Predictions of a model fitted to DFT for known or invented materials (not first-principles results)

[ML-r2SCAN] GeMoO₂ (No. 2): μ_0M_s = 0.005 T
[ML-r2SCAN+rVV10] cubic BAs(100) on orthorhombic GeS(100): dipole-induced potential shift at the interface = 0.94 eV